Rough figures, taken from calculations and perturbed at random.

Estimated transition level above valence band (+1/0) for Al on Sc's site next to Mg on Sc's site in cubic Sc2O3 (Ia-3) (remark: the host may rearrange around Al_Sc–Mg_Sc(+1)) (approximate HSE06): about 0.92 eV.
With approximate r2SCAN, the transition level above valence band (-1/-2) for a Sr–C defect pair (Sr(Zr)–C(O)) in monoclinic zirconia (#14) is about 2.65 eV.
The short answer is that the approximate r2SCAN transition level above valence band (+4/+3) for a Si–Mo defect pair (Si(In)–Mo(In)) in bixbyite indium oxide is about 0.9 eV.
[approximate HSE06] The transition level above valence band (0/-2) for a H–P defect pair (H(i)–P(Si)) in β-silicon nitride is 4.22 eV.
For the transition level above valence band (0/-2) of a vacancy–Ti defect pair (V(Hf)–Ti(Hf)) in hafnon (hafnium silicate), approximate PBE0 yields about 2.20 eV.
For Ti on Hf's site in HfSiO4 (I41/amd), the approximate HSE06 transition level above valence band (+1/0) is -0.25 eV.
The predicted transition level above valence band (+5/+1) for F on O's site next to N on O's site in wurtzite ZnO (P63mc) (remark: F_O–N_O(+5) has rearranged away from the named sites; F_O–N_O(+5) may not be converged), using approximate r2SCAN, is -0.50 eV.
In this work, the transition level above valence band (+3/+2) for a N–H defect pair (N(i)–H(i)) in m-hafnium oxide (remark: H_i–N_i can rearrange into a lower defect) at the approximate r2SCAN level is about 0.78 eV.
For a C–Mg defect pair (C(i)–Mg(Si)) in 4H-silicon carbide (remark: Mg_Si–C_i can rearrange into a lower defect), the transition level above valence band (+1/0) expected from approximate r2SCAN is about 0.3 eV.
In approximate PBE0, the transition level above valence band (-2/-3) associated with a Ti–Ge defect pair (Ti(Zr)–Ge(Zr)) in baddeleyite (zirconia) is about 4.0 eV.
In this work, the transition level above valence band (+2/0) for a S substitutional on O in monoclinic hafnium oxide at the approximate r2SCAN level is 1.1 eV.
At the approximate HSE06 level, the transition level above valence band (-1/-2) for B on C's site next to Ga on Si's site in 4H-SiC (P63mc) is 2.28 eV.
Here the transition level above valence band (-1/-2) for a Zn-site vacancy in sphalerite zinc telluride is given by approximate HSE06 as about 0.2 eV.
